Machine-learning estimates, not calculations

Within estimated r²SCAN+rVV10, AuSn4 (010) [Ccce] grown on Ba3P14 (010) [P21/c] (remark: this method failed a lab check: work of separation) is found to have an ideal work of separation of 0.5 J/m2.
Within estimated r²SCAN+rVV10, NdMg2 (100) [Fd-3m] grown on SrNb4O6 (001) [P4/mmm] is found to have an ideal work of separation of 2 J/m2.
Within estimated r²SCAN+rVV10, MgRh2O4 (110) [Fd-3m] grown on SnF3 (110) [Fm-3m] is found to have an ideal work of separation of 2.5 J/m2.
Within estimated r²SCAN+rVV10, Pbcn Rh2O3(100) on I41/a SrWO4(001) is found to have an ideal work of separation of 1.9 J/m2.